Be2InOF5 (P21) | ML-r2SCAN+rVV10 | shear modulus G: 39.7 GPa
tetragonal VNi4Pt4W3 (P-4m2) | ML-r2SCAN | shear modulus G: 113 GPa
trigonal TmMgScCS2 (P3m1) | ML-r2SCAN | shear modulus G: 73 GPa
triclinic CHg6Al8Te20 (P1) | ML-r2SCAN+rVV10 | shear modulus G: 16.4 GPa
orthorhombic Y2FeRhSn4 (Cmce) | ML-r2SCAN | shear modulus G: 43.8 GPa
tetragonal Sc4InTe (P4/nmm) | ML-r2SCAN+rVV10 | shear modulus G: 42.9 GPa
tetragonal CaCr4C4 (I4/m) | ML-r2SCAN | shear modulus G: 97 GPa
rhombohedral Sb8S3 (R-3m) | ML-r2SCAN+D4 | shear modulus G: 21.5 GPa